Estimated by a model fitted to DFT

According to surrogate r²SCAN+rVV10, cubic Mo3Ge(100) on a cubic TaN(100) substrate has a work of separation W_sep of 3.31 J/m². At the surrogate r²SCAN+rVV10 level, cubic Nb3Pt(100) on a hexagonal K3Bi(0001) substrate (remark: this method failed a lab check: work of separation) shows a work of separation W_sep of 1.31 J/m². At the surrogate r²SCAN+rVV10 level, Ba(110)/HfO2(001) (tetragonal zirconia structure) (remark: this method failed a lab check: a work of adhesion's change between two substrates) shows a work of separation W_sep of 1.27 J/m². At the surrogate r²SCAN+rVV10 level, hexagonal PdTe(10-10) on a tetragonal Nb5Ge3(110) substrate shows a work of separation W_sep of 2.78 J/m².